Rough figures, taken from calculations and perturbed at random

Crystal & Space group & Case & Functional & Remark & Result \\
\hline
cubic Y2O3 & - & 1NN complex of the V_O defect with Si substituting for Y & approximate HSE06 & - & thermodynamic charge transition level (+1/-1) from the valence band 4.5 eV \\
orthorhombic YF3 & - & Pd_int carrying total charge 0 & approximate r2SCAN & - & rate-limiting migration barrier (along [0 1 0]) 0.73 eV \\
bixbyite In2O3 & - & Al_In-Mg_In pair & approximate HSE06 & the host may rearrange around Al_In–Mg_In(+1) & +1/0 ionization level above the VBM 0.36 eV \\
h-BN & P63/mmc & O on N's site next to O on N's site & approximate HSE06 & - & binding energy of the neutral pair 2.49 eV \\
wurtzite GaN & - & Ga vacancy beside a F_N substitution & approximate HSE06 & - & binding energy for F_N(+2) + v_Ga(0) → F_N–v_Ga(+2) 1.98 eV \\
4H-SiC & - & extra N atom between lattice sites with Ti substituting for Si as its nearest neighbour & approximate HSE06 & Ti_Si–N_i can rearrange into a lower defect; N_i can rearrange into a lower defect & binding energy (positive if they attract) (between neutral defects) 0.63 eV \\
wurtzite AlN & - & Ge-on-Al substitution directly beside one H atom in an interstitial position & approximate HSE06 & - & position of the +2/0 level above the VBM 2.77 eV \\
Si-I & - & selenium replacing a silicon atom paired with tin substituting for silicon & approximate HSE06 & - & equilibrium binding energy at mid-gap 0.36 eV \\
bcc Mo & - & In on Mo moving with a neighbouring V_Mo & approximate r2SCAN & - & rate-limiting migration barrier (in all three dimensions) 1.34 eV \\
SiGe, ordered as zinc blende (the real alloy is random) & - & Co interstitial, q = 0, unpaired electrons: 1 & approximate r2SCAN & The lowest form's or the saddle's largest moves, in the smaller cell and then in HSE06, add up to over 0.8 Å, so HSE06's value is less sure; In HSE06 the form with 3 unpaired electrons is 0.11 eV lower, and its own barrier is 0.89 eV & rate-limiting migration barrier (in all three dimensions) 0.59 eV \\
α-Al2O3 & - & Mg_Al-V_Al complex & approximate HSE06 & Mg_Al–v_Al(-4) may not be converged; Mg_Al–v_Al can rearrange into a lower defect; v_Al can rearrange into a lower defect & binding energy (positive if they attract) (Mg_Al(-1) + v_Al(-3) → Mg_Al–v_Al(-4)) -1.21 eV \\
hafnon, HfSiO4 & - & nearest-neighbor pair of a vacancy on the oxygen site and aluminum substituting for silicon & approximate HSE06 & - & CBM-referenced depth of ε(+2/+1) 7.13 eV \\
Hf0.5Zr0.5O2 in hafnia's polar orthorhombic form, with Hf and Zr in alternate (001) planes & - & Ga on Hf's site next to N on O's site & approximate HSE06 & Ga_Hf–N_O(+6) may not be converged; Ga_Hf–N_O(+4) has rearranged away from the named sites & +6/+4 thermodynamic level (from VBM) 0.16 eV \\
rutile (TiO2) & - & Al_Ti-Mg_Ti complex & approximate HSE06 & sensitive to the host's soft mode & binding energy for E_F pinned at the host's own trapped electron's level 0.33 eV \\
β-Ga2O3 & - & C_O-S_O pair & approximate HSE06 & the host may rearrange around C_O(+2) & binding energy for C_O(+2) + S_O(0) → C_O–S_O(+2) 0.47 eV \\
baddeleyite-type HfO2 & - & Sn_Hf substitution beside La at a Hf site & approximate HSE06 & - & binding energy of the -3 complex 0.15 eV \\
CdTe & F-43m & As migration by the interstitial mechanism, zinc-blende, charge +1 & approximate HSE06 & - & hopping barrier for long-range diffusion (in all three dimensions) 0.32 eV \\
m-ZrO2 & - & complex of substitutional Mg on the Zr sublattice and a vacancy on the O site & approximate HSE06 & - & binding energy (positive if they attract) (Mg_Zr(-2) + v_O(+1) → Mg_Zr–v_O(-1)) 1.05 eV \\
diamond & - & B-on-C substitution and N on the C sublattice on neighbouring sites & approximate HSE06 & - & association energy for B_C(-1) + N_C(0) → B_C–N_C(-1) 0.84 eV \\
α-quartz SiO2 & P3221 & B replacing a Si atom next to Hf on the Si site & approximate HSE06 & - & transition level above valence band (0/-1) 1.98 eV \\
zinc-blende InP & - & S on the P sublattice paired with the Be-on-In substitution at nearest-neighbour distance & approximate HSE06 & - & binding energy evaluated at the valence band's top 0.19 eV \\
InGaZnO4 & P2/m & nearest-neighbor pair of a fluorine atom at an interstitial site and substitutional tungsten on the indium sublattice, an ordered alloy & approximate HSE06 & W_In(+3) may not be converged; F_i can rearrange into a lower defect & binding energy of the complex formed via W_In(+3) + F_i(-1) → W_In–F_i(+2) 1.85 eV \\
cubic Sc2O3 & - & V_Sc-H_i complex & approximate HSE06 & the host may rearrange around v_Sc–H_i(+1) & thermodynamic +1/0 level above the valence band 1.32 eV \\
zinc-blende GaAs & F-43m & B_Ga-V_As complex & approximate HSE06 & the host may rearrange around B_Ga–v_As(-1); B_Ga–v_As can rearrange into a lower defect & ε(+1/-1) referenced to the valence band edge 0.9 eV \\